Predictions of a model fitted to DFT.

ZnSb2O6 (100) (P4_2/mnm) with a ZrO2 (110) (Fm-3m) overlayer; ML-r2SCAN+rVV10 (remark: this method failed a lab check); work of separation (WoS) 1.51 J m-2
amorphous Ga0.38Y0.35Pb0.27O1.365; ML-r2SCAN+rVV10 (remark: a learned potential made the glass); formation energy per atom -2.54 eV per atom
interface of β-(Al0.75Ga0.25)2O3 with β-Ga2O3 (substrate: β-Ga2O3(001)); an ML model of a dielectric-dependent hybrid with spin–orbit coupling (remark: this method failed a lab check); conduction band discontinuity ΔEc (positive if higher in β-Ga2O3) -1.27 eV
amorphous SiO2/HfO2 gate stack with 50% Eu–50% La oxide dipole layer; ML-DFT (r2SCAN) (remark: a learned potential made the glass; this method failed a lab check; the HfO2 is largely crystalline); ΔVt -0.547 V
PtSb (10-10) (P6_3/mmc) on top of TiO2 (101) (I4_1/amd); ML-r2SCAN+rVV10 with HSE06 band edges (remark: this method failed a lab check); n-SBH 0.24 eV
CaLaB8Ru2 (Pmmm), Ru_Ca + Ca_Ru antisite pair, charge: 0; ML-DFT (r2SCAN); formation energy of a close antisite pair 4.36 eV
amorphous Ta72Zr22Nb6 oxide; ML-r2SCAN with HSE06's shift (remark: a learned potential made the glass; this method failed a lab check); estimated optical band gap Eg from the Tauc plot 4.60 eV
InBr (010) (Cmcm) with a SrF2 (110) (Fm-3m) overlayer; ML-r2SCAN+rVV10 (remark: this method failed a lab check); work of separation (WoS) 0.36 J m-2